Approximate values from a learned model for materials that may not exist

[ML-r2SCAN+rVV10] Sn12HgSe24 (P-6m2): net magnetization = 0.000 Bohr magnetons per atom